Calculated results with some random noise added

zinc-blende InP [F-43m], O on P's site next to interstitial H by approximate HSE06 -> binding energy when E_F lies at the valence band's top 0.89 eV
bixbyite Y2O3, Ge on Y's site next to interstitial O by approximate HSE06 (remark: Ge_Y–O_i(-1) is lower with its parts further apart) -> distance of the -1/-3 level below the conduction band 1.71 eV
orthorhombic Si2N2O, substitutional F on the O site paired with the P-on-Si substitution at nearest-neighbour distance by approximate HSE06 (remark: the host may rearrange around F_O(0)) -> binding energy of the complex formed via F_O(0) + P_Si(+1) → F_O–P_Si(+1) 1.17 eV
monoclinic HfO2 [P21/c], Ba_Hf substitution paired with a lutetium atom occupying a hafnium site by approximate HSE06 (remark: the host may rearrange around Ba_Hf–Lu_Hf(0); the host may rearrange around Ba_Hf–Lu_Hf(-1)) -> energy of the 0/-1 transition above the valence band top 0.84 eV
TiO2 [I41/amd], vacancy-mediated tin diffusion, anatase, on Ti's site, paired with a vacancy of Ti, charge -4 by approximate r2SCAN (remark: The r2SCAN search in 96 sites also met a path whose top is at only about 2.1 eV) -> kinetic barrier to long-range diffusion (in all three dimensions) 2.12 eV
TiSi2 [Fddd], carbon migration by the interstitial mechanism, C54 by approximate r2SCAN -> kinetic barrier to long-range diffusion (along [1 0 0]) 0.88 eV
alpha-quartz SiO2 [P3221], Hf on Si's site next to interstitial H by approximate HSE06 -> binding energy at E_F = the conduction band's bottom 0.7 eV
wurtzite AlN [P63mc], nearest-neighbor pair of a Zn_Al substitution and Ca at an Al site by approximate HSE06 -> Fermi-level-dependent binding energy at the valence band's top 0.32 eV